Values estimated by a neural network for known or invented materials (not simulated directly):

Q: What does an ML model of the study of adsorption in HSE06+D4 (starting from r²SCAN's structures) give for the HIn2Ti6(100) surface in Fm-3m?
A: The ΔE_ads of H (HSE06-D4) is -1.22 eV.

Q: What does an ML model of the study of adsorption in HSE06 (starting from r²SCAN's structures) give for the calcium zirconate(001) surface in Pnma?
A: The E_ads of CO (HSE06) is -0.49 eV.

Task: estimate the ML model of the study of adsorption in HSE06+D4 (starting from r²SCAN's structures) result for the Be2HgMn2Se3Te(120) surface in I-4.
Answer: ΔE_ads of S (HSE06-D4) -0.16 eV

Q: What does ML-RPBE give for the CdCl5RbTl2(130) surface in Immm?
A: The RPBE-calculated oxygen adsorption energy ΔE_O* is 2.63 eV.